Estimated by a model fitted to DFT

formula	space group	case	theory	result
monoclinic ZrO2	P21/c	extra N atom between lattice sites next to In on the Zr sublattice	ML-predicted HSE06	fixed-charge binding energy for In_Zr(-1) + N_i(+3) → In_Zr–N_i(+2) 1.22 eV
4H-SiC	P63mc	1NN complex of As occupying one Si site with Co on the Si sublattice	ML-predicted HSE06	complex binding energy for total charge +2 -0.39 eV
wurtzite AlN	-	Mn substituting for Al directly beside an interstitial H atom	surrogate HSE06	binding energy of the pair in charge state +2 -0.3 eV
InGaZnO4	P2/m	nearest-neighbor pair of Sc on the Ga site and Mg in place of one Zn atom, an ordered alloy	ML-HSE06	binding energy evaluated at the valence band's top 0.02 eV